Machine-learning estimates, not calculations

Within ML-predicted r2SCAN+rVV10, tetragonal Cu2CdSiTe4 (001) grown on cubic sodium chloride (100) is found to have a W_sep of 0.23 J/m2.
antifluorite diiridium phosphide (110) grown on tantalum nitride (11-20) (P-62m) was studied in ML-predicted r2SCAN+rVV10, where its W_sep equals 2 J/m2.
Within ML-predicted r2SCAN+rVV10, CrB-type nickel monoboride (110) grown on tetragonal lanthanum oxytelluride (102) (remark: this method failed a lab check: work of separation) is found to have a W_sep of 1.38 J/m2.
tetragonal yttrium tetraboride (100) grown on hexagonal NbAu2 (10-10) was studied in ML-predicted r2SCAN+rVV10, where its W_sep equals 3.36 J/m2.
orthorhombic BaAu2P4 (001) grown on orthorhombic bismuth metasilicate (110) was studied in ML-predicted r2SCAN+rVV10, where its W_sep equals 0.6 J/m2.
C15 YNi2 (110) grown on post-perovskite CaPtO3 (110) was studied in ML-predicted r2SCAN+rVV10 (remark: this method failed a lab check: work of separation), where its W_sep equals 4.91 J/m2.
Cmcm CrB(010) on I-42d AgGaTe2(101) was studied in ML-predicted r2SCAN+rVV10 (remark: this method failed a lab check: work of separation), where its W_sep equals 2.38 J/m2.
WC-type zirconium monotelluride (10-10) grown on tetragonal barium molybdate (112) was studied in ML-predicted r2SCAN+rVV10 (remark: this method failed a lab check: work of separation), where its W_sep equals 0.53 J/m2.